At the ML-HSE06 hybrid DFT level, Ba2CaTe3 in P-3m1 shows an estimated band gap of 2.2 eV.
At the ML-HSE06 hybrid DFT level, NaCa2ScO4 in I4/mmm shows an estimated band gap of 5.2 eV.
According to ML-HSE06 hybrid DFT, SrAg<sub>2</sub> in Fd-3m, cubic has an estimated band gap of 0.0 eV.
At the ML-DD-RSH-CAM with spin-orbit coupling level, Y<sub>2</sub>Zr<sub>2</sub>O<sub>5</sub>Se<sub>2</sub> in C2, monoclinic shows an estimated band gap of 3.4 eV.
At the ML-HSE06 hybrid DFT level, Y<sub>39</sub>Mg<sub>9</sub>Ga<sub>21</sub>Co<sub>4</sub>Sn<sub>7</sub> in Imm2, orthorhombic shows an estimated band gap of 0.0 eV.
According to ML-HSE06 hybrid DFT, Cu<sub>4</sub>BiBr<sub>6</sub>F in Cm, monoclinic has an estimated band gap of 2.2 eV.
At the ML-HSE06 hybrid DFT level, Ag<sub>3</sub>Se<sub>2</sub> in P-42<sub>1</sub>m, tetragonal shows an estimated band gap of 0.0 eV.
At the ML-G0W0 with spin-orbit coupling level, C<sub>17</sub>H<sub>16</sub>BrNO in P2<sub>1</sub>, monoclinic shows an estimated band gap of 5.4 eV.
According to ML-DD-r²SCANH with spin-orbit coupling, Zn<sub>16</sub>ZrSi<sub>7</sub>O<sub>32</sub> in I-4, tetragonal has an estimated band gap of 6.3 eV.
At the ML-HSE06 hybrid DFT level, LiAuGa<sub>2</sub>Te<sub>4</sub> in I-42m, tetragonal shows an estimated band gap of 0.8 eV.
At the ML-HSE06 hybrid DFT level, AgCo<sub>2</sub>S<sub>4</sub> in Fd-3m, cubic shows an estimated band gap of 0.0 eV.
At the ML-GW (G0W0 from r²SCAN) level, Lu<sub>12</sub>Ta<sub>3</sub>WO<sub>28</sub> in P1, triclinic shows an estimated band gap of 2.0 eV.
At the ML-HSE06 hybrid DFT level, NaCuPuS<sub>3</sub> in Cmcm, orthorhombic shows an estimated band gap of 1.1 eV.
According to ML-HSE06 hybrid DFT, ScRhO<sub>3</sub> in R3c, rhombohedral has an estimated band gap of 3.1 eV.
At the ML-G0W0 with spin-orbit coupling level, indium arsenate in Ama2, orthorhombic shows an estimated band gap of 4.7 eV.
At the ML-HSE06 hybrid DFT level, BaBi2S4 in Fddd shows an estimated band gap of 2.0 eV.
According to ML-HSE06 hybrid DFT, Ba<sub>2</sub>GeBi<sub>3</sub>Pd<sub>3</sub>O in Cm, monoclinic has an estimated band gap of 0.0 eV.
At the ML-GW (G0W0 from r²SCAN) level, Ge2MoO7 in Cm shows an estimated band gap of 4.6 eV.
According to ML-HSE06 hybrid DFT, Rb<sub>2</sub>PuCs<sub>6</sub> in P2<sub>1</sub>2<sub>1</sub>2<sub>1</sub>, orthorhombic has an estimated band gap of 0.0 eV.
According to ML-DD-r²SCANH with spin-orbit coupling, Ra3WO6 in Fm-3m has an estimated band gap of 4.7 eV.
At the ML-HSE06 hybrid DFT level, rubidium hexafluorohafnate in P-3m1, trigonal shows an estimated band gap of 9.4 eV.
At the ML-HSE06 hybrid DFT level, Hf<sub>8</sub>OsV<sub>7</sub>Y<sub>32</sub> in P1, triclinic shows an estimated band gap of 0.0 eV.
At the ML-HSE06 hybrid DFT level, Ni<sub>5</sub>InSb in P4/mmm, tetragonal shows an estimated band gap of 0.0 eV.
At the ML-HSE06 hybrid DFT level, ordered GeSe<sub>0.5</sub>S<sub>1.5</sub> in P2/c, monoclinic shows an estimated band gap of 2.2 eV.